Note: every value here is a machine-learned estimate of the named method's result; none was calculated or measured. Some random noise has been added.

Using estimated HSE06, we find that the neutral-pair binding energy for a pair of adjacent defects in SiGe (F-43m) comprising a single Au atom replacing Si and Zr occupying one Ge site is 1.22 eV.
Property: neutral-pair binding energy (positive when the pair is more stable than its separate neutral parts); system: germanium with Re occupying one Ge site sitting right next to substitutional Pd on the Ge site; estimated HSE06 value: 0.5 eV.
Estimated HSE06 defect-pair binding energy for Ta substituting for Si in the first coordination shell of the S_Si substitutional defect in SiGe, ordered as zinc blende (the real alloy is random) (remark: all defects neutral): about 0.9 eV.
Going by estimated HSE06, the pairing energy (isolated neutral defects minus neutral pair, positive if bound) for the Cl_i defect directly beside one Na atom in an interstitial position in Si should be about 1.16 eV.
We report the estimated HSE06 pairwise binding energy for the Pd interstitial as a nearest neighbour of a single Mo atom replacing Si in silicon (remark: all defects neutral) as about 2.5 eV.
[estimated HSE06] The capture energy (drop in energy on adding one neutral interstitial to the neutral cluster) for the Mo_i defect held at a cluster of four In substituted next to a vacancy in germanium is 1.80 eV.
The estimated HSE06 value of the complex binding energy (sum of the two neutral formation energies minus that of the neutral pair) for a single Zr interstitial adjacent to an extra W atom between lattice sites in SiGe, ordered as zinc blende (the real alloy is random) is 1.12 eV.
With the estimated HSE06 functional, the association energy (energy released on pairing, with all species neutral) for the Sb_Si substitutional defect immediately neighbouring the Fe interstitial in SiGe works out to 0.2 eV.
When one Sc atom in an interstitial position and Ru at a site normally held by Si side by side in silicon is treated with estimated HSE06, the pair binding energy (energy of the isolated neutral defects minus that of the neutral pair) is 2.1 eV.
For the incremental binding energy (separate cluster and interstitial minus the combined complex, all neutral) of the SbV cluster in germanium with the Cl_i defect attached, estimated HSE06 yields 2.3 eV.
The estimated HSE06 value of the defect-pair binding energy (all species neutral, positive for attraction) for silicon containing H at a site normally held by Si and Ba at a site normally held by Si as nearest neighbours is 3.21 eV.
The short answer is that the estimated HSE06 binding energy of the added interstitial for silicon containing one Mo atom in an interstitial position attached to a cluster of four C substituted next to a vacancy (remark: all defects neutral) is 2.6 eV.
We consider a single Te atom replacing Si directly beside the C interstitial in silicon, for which the estimated HSE06 binding energy (neutral pair relative to its separate neutral parts, positive if bound) is about 0.67 eV.
